Neither calculated nor measured, every value below is a machine-learned model's estimate of what the named method would find. Some random noise has been added.

We consider a defect pair in silicon with interstitial Cr next to a single C interstitial (remark: all defects neutral), for which the ML-estimated HSE06 pairwise binding energy is 1.2 eV.
Our ML-estimated r2SCAN+rVV10 estimate of the work of separation (relaxed separated slabs minus the joined interface, per unit area, with the impurity on its preferred side) for rhombohedral trifluoride-type AlF3(10-10) covered first with an amount of Zr equivalent to 1/3 ML and then with Rh(001) (remark: this method failed a lab check: a work of adhesion's change between two substrates) is 1.08 J/m2.
Within the ML-estimated HSE06 approximation, the full dissociation energy (cost of separating the cluster into a vacancy and individual dopants, all neutral) for a dopant-vacancy complex of composition Ga3V in Si (Fd-3m) takes the value 4.09 eV.
Method: ML-estimated HSE06; property: pairing energy (isolated neutral defects minus neutral pair, positive if bound); structure: Li at a site normally held by Si adjacent to Ru on the N sublattice in Si2N2O; value: 4.7 eV.
With ML-estimated r2SCAN, the interface segregation energy for the O interstitial at the interface of Si(001) with an overlayer of Ta2AlC (remark: an idealized interface) is -0.6 eV.
Density functional theory with ML-estimated HSE06 puts the pair binding energy (energy of the isolated neutral defects minus that of the neutral pair) for N occupying one O site with Li at an interstitial site as its nearest neighbour in ZrSiO4 at 4.0 eV.
If you need the interfacial segregation energy for substitutional B on the Ge site in the interfacial region of Yb3Ge5/Ge(001) (remark: an idealized interface), ML-estimated r2SCAN gives -0.3 eV.
Note on Sn(100) on β-silicon nitride-type Si3N4(0001) with a sheet density of 8.7e14 C atoms per cm² where the two meet (remark: this method failed its lab check): relaxed work of separation (cost per unit area of detaching the film, with the impurity on the more favourable face) with ML-estimated r2SCAN+rVV10 is 0.5 J/m².
The relaxed interfacial work of separation obtained with ML-estimated r2SCAN for Ta(110)/TiO2-ended SrTiO3(001) (cubic perovskite structure) with Cr at an areal density of 9.9 nm^-2 between film and substrate (remark: not checked against measurements) is about 2.1 J/m².
